Compound & Space group & Theory & Modulus of rigidity (G) [GPa] \\
\hline
In$_{2}$P$_{2}$Pd$_{3}$Pt$_{3}$Sb$_{2}$ & #63 & ML-r²SCAN & 38.5 \\